Machine-learning estimates, not calculations

Within ML-predicted HSE06, Te on O's site next to interstitial N in β-Ga2O3 (C2/m) (remark: shallow levels aren't counted) is found to have a transition level above valence band (+3/+1) of 1.51 eV.

Within surrogate HSE06, $\mathrm{Y_{Si}}$-$\mathrm{Li_{i}}$ in zinc-blende Si$_{0.5}$Ge$_{0.5}$ (chemically ordered alloy) is found to have a binding energy (positive if they attract) (Y_Si(-1) + Li_i(+1) → Y_Si–Li_i(0)) of 0.6 eV.

Ga on Al's site next to N on As's site in zinc-blende AlAs (F-43m) was studied in estimated HSE06, where its binding energy (positive if they attract) (between neutral defects) equals 0.06 eV.

Within ML-estimated HSE06, $\mathrm{Ge_{La}}$-$\mathrm{Cl_{i}}$ in hexagonal La$_2$O$_3$ is found to have a binding energy (positive if they attract) (Ge_La(+1) + Cl_i(-1) → Ge_La–Cl_i(0)) of 1.21 eV.

$\mathrm{Cl_{i}}$-$\mathrm{Ni_{i}}$ in α-Al$_2$O$_3$ was studied in estimated HSE06, where its binding energy (positive if they attract) (Cl_i(-1) + Ni_i(0) → Cl_i–Ni_i(-1)) equals 0.73 eV.

Within estimated HSE06, $\mathrm{Co_{i}}$-$\mathrm{O_{i}}$ in diamond cubic Si (Fd$\bar{3}$m) is found to have a binding energy (positive if they attract) (Fermi level at the conduction band's bottom) of 0.39 eV.

$\mathrm{Va_{Be}}$-$\mathrm{Cl_{i}}$ in wurtzite BeO was studied in ML-estimated HSE06 (remark: shallow levels aren't counted), where its transition level above valence band (-1/-3) equals 7.34 eV.

Interstitial La diffusion in hexagonal BN (q = +1) was studied in ML-r2SCAN, where its migration barrier equals 0.39 eV.

$\mathrm{K_{i}}$-$\mathrm{K_{i}}$ in o-HfO$_2$ (Pca2$_1$) was studied in ML-HSE06, where its binding energy (positive if they attract) (K_i(+1) + K_i(+1) → K_i–K_i(+2)) equals -0.07 eV.

Within estimated HSE06, $\mathrm{Cl_{O}}$-$\mathrm{Mg_{Zn}}$ in zincite (ZnO) is found to have a binding energy (positive if they attract) (between neutral defects) of -0.11 eV.

$\mathrm{Nb_{Sc}}$-$\mathrm{N_{i}}$ in cubic Sc$_2$O$_3$ (Ia$\bar{3}$) was studied in ML-HSE06 (remark: shallow levels aren't counted), where its transition level above valence band (+1/0) equals 3.55 eV.

Within ML-estimated r2SCAN, interstitial Cl diffusion in diamond-cubic Ge (q = -1) is found to have a migration barrier of 1.11 eV.

Within ML-HSE06, $\mathrm{Al_{Ge}}$-$\mathrm{W_{Ge}}$ in α-quartz GeO$_2$ (P3$_1$21) is found to have a binding energy (positive if they attract) (Al_Ge(-1) + W_Ge(0) → Al_Ge–W_Ge(-1)) of 0.13 eV.

Te migration by the vacancy mechanism in SrTiO3 (I4/mcm) (tetragonal, on O's site, paired with a vacancy of O, charge +2) was studied in ML-predicted HSE06, where its migration barrier equals 2.22 eV.

$\mathrm{Ga_{Cd}}$-$\mathrm{K_{Cd}}$ in zinc-blende CdTe was studied in estimated HSE06, where its binding energy (positive if they attract) (Ga_Cd(+1) + K_Cd(-1) → Ga_Cd–K_Cd(0)) equals 0.43 eV.

N migration by the interstitial mechanism in SnO2 (P42/mnm) (rutile, charge -3) was studied in ML-estimated r2SCAN, where its migration barrier equals 1.47 eV.